Machine-learning estimates, not calculations

rhombohedral Ba3P2O8(0001) covered by orthorhombic NbB(001); ML-r2SCAN+rVV10 (remark: this method failed a lab check: work of separation); work of separation: 0.8 J/m²
rhombohedral Sb(0001) covered by cubic Cu(100); ML-r2SCAN+rVV10; work of separation: 1.4 J/m²